ML estimates (not calculations).

We ran ML-hybrid DFT (HSE06) on Al4ScN5 (C2/c) and found that its estimated band gap Eg is 3.77 eV.
We ran ML-hybrid DFT (HSE06) on AlCd2NaO4 (I-4) and found that its estimated band gap Eg is 2.81 eV.
When ZrScMnInO6 (P21/c) is calculated with ML-hybrid DFT (HSE06), the estimated band gap Eg is 3.20 eV.
When Mg2Al2C2S (R-3m) is calculated with ML-hybrid DFT (HSE06), the estimated band gap Eg is 2.51 eV.
We ran ML-hybrid DFT (HSE06) on Fe2Cr4MgSe10 (R-3m) and found that its estimated band gap Eg is 0.28 eV.
We ran ML-hybrid DFT (HSE06) on CaCd2Br6 (P21/c) and found that its estimated band gap Eg is 4.13 eV.
We ran ML-hybrid DFT (HSE06) on Ta3ScN6 (F-43m) and found that its estimated band gap Eg is 1.65 eV.
We ran ML-hybrid DFT (HSE06) on HfLi4TeS6 (Pccn) and found that its estimated band gap Eg is 2.38 eV.